Read every value below as a machine-learned estimate of what the stated method would give, not as a calculation or measurement. Some random noise has been added.

The separation energy per unit area (after relaxation, impurity kept on the side that minimizes the energy) obtained with ML-predicted r2SCAN+rVV10 for iridium(111) in contact with osmium diboride (110) (ruthenium diboride type) across an interface containing an amount of chromium equivalent to 2/3 ML (remark: this method has passed no lab check, and failed one on pairs that react) is 4.92 J m-2.
Result for an overlayer of beryllium(0001) on Nb-terminated niobium diboride (0001) (aluminium diboride type) with 1/2 ML of boron at the buried interface (remark: this method has passed no lab check, and failed one on pairs that react), ML-predicted r2SCAN+rVV10 level, relaxed interfacial work of separation: 4.6 J m-2.
The ML-predicted r²SCAN prediction for the relaxed work of separation of a film of ruthenium(0001) on tantalum monoboride (111) (CrB type) with chlorine at 8.2 atoms per nm² at the interface (remark: not checked against measurements) is 0.4 J m-2.
For a system consisting of nickel(001) on ruthenium dioxide (110) (rutile type) with chlorine at 2/3 monolayer coverage trapped beneath the film (remark: not checked against measurements), the ML-predicted r²SCAN relaxed film-substrate work of separation is 0.5 J m-2.
When the nickel(001)/zirconia(101) (tetragonal zirconia structure) boundary decorated with hydrogen at 1/2 monolayer coverage (remark: this method failed a lab check: a work of adhesion's change between two substrates) is treated with ML-predicted r2SCAN+rVV10, the impurity-modified work of separation is about 1.10 J m-2.
Next is a layer of cadmium(0001) on a substrate of zirconia(111) (baddeleyite structure) with an amount of titanium equivalent to 3/4 ML sandwiched between them (remark: not checked against measurements), where ML-predicted r²SCAN puts the work of separation (relaxed separated slabs minus the joined interface, per unit area, with the impurity on its preferred side) at 2.0 J m-2.
According to ML-predicted r²SCAN, the work of separation after relaxation for the magnesium(0001)/yttrium oxyfluoride (0001) (rhombohedral oxyfluoride type) boundary decorated with sulfur at an areal density of 11.5 nm^-2 (remark: not checked against measurements) equals 0.1 J m-2.
Within ML-predicted r²SCAN, the relaxed work of separation (cost per unit area of detaching the film, with the impurity on the more favourable face) for tungsten(110) on scandium oxide (110) (bixbyite type) with oxygen at a coverage of 0.56 ML trapped beneath the film (remark: not checked against measurements) comes to 1.2 J m-2.
Estimated relaxed work of separation (impurity left on the energetically preferred surface) for the titanium nitride (001)/niobium pentoxide (111) (B-type pentoxide type) junction incorporating fluorine at an areal density of 9.9 nm^-2 (remark: this method failed a lab check: a work of adhesion's change between two substrates) (ML-predicted r2SCAN+rVV10): 0.8 J m-2.
For Zr-terminated zirconium diboride (0001) (aluminium diboride type) coated with iron(110), with 13.5 fluorine atoms per square nanometre at the boundary (remark: this method has passed no lab check, and failed one on pairs that react), the work of separation (relaxed, with the impurity staying on whichever surface gives the lower energy) at the ML-predicted r2SCAN+rVV10 level of theory is 0.4 J m-2.
